ML estimates (not first-principles results)

crystal & space group & system & method & remark & result \\
\hline
a-Ta24.3Ge5O70.7 & - & - & ML-r2SCAN+rVV10 & a learned potential made the glass & density 6.93 g cm⁻³ \\
BaBInSe4 & Pnma & (201) surface, from the bulk band edges & ML-HSE06 & - & ionization potential (IP) 5.83 eV \\